Please note that all values here are machine-learned estimates of the indicated method's results, not actual calculations or measurements. Some random noise has been added.

Based on surrogate r2SCAN+rVV10, the relaxed interfacial work of separation for the Ni(001)/In2O3(110) (bixbyite structure) junction incorporating Cl at 13.8 atoms per nm² (remark: this method failed a lab check: a work of adhesion's change between two substrates) is estimated at about 0.5 J/m2.
In the surrogate HSE06 description of the S-on-O substitution and an interstitial W atom on neighbouring sites in rutile TiO2, the binding energy (drop in energy from two distant neutral defects to one neutral pair) is 0.8 eV.
The entry for substitutional In immediately neighbouring substitutional Sr on the Ge site in Ge (Fd-3m) records the surrogate HSE06 pair dissociation energy (energy needed to split the neutral pair into isolated neutral defects) as 0.2 eV.
Modelling a film of RuAl(110) on CaF2(110) (fluorite structure) with C at an areal density of 8.4 nm^-2 at the interface (remark: not checked against measurements) with surrogate r2SCAN, one finds that the relaxed work of adhesion is 0.58 J/m2.
According to surrogate HSE06, the complex binding energy (sum of the two neutral formation energies minus that of the neutral pair) for a complex of a single Ca atom replacing Ge and Hf substituting for Ge at nearest-neighbour separation in Ge (Fd-3m) equals 2.3 eV.
The surrogate HSE06 number for the vacancy-dopant cluster binding energy (amount by which the neutral cluster lies below all its isolated neutral parts) of the vacancy-centred Ga2TeV cluster in silicon is 5.11 eV.
In the case of SiGe, ordered as zinc blende (the real alloy is random) containing the Zn_i defect and As at a site normally held by Ge as nearest neighbours, the neutral-pair binding energy (positive when the pair is more stable than its separate neutral parts) from surrogate HSE06 is 0.32 eV.
We report the surrogate r2SCAN segregation energy for a single Ag interstitial at the interface of Yb3Ge5 (AlB2 type with ordered vacancies) on Si(111) (remark: an idealized interface) as about -0.5 eV.
What does surrogate r2SCAN give for the relaxed work of adhesion of an interface holding H at an areal density of 10.1 nm^-2 between Au(001) and lithium metasilicate-type Li2SiO3(100) (remark: not checked against measurements)? about 0.13 J/m².
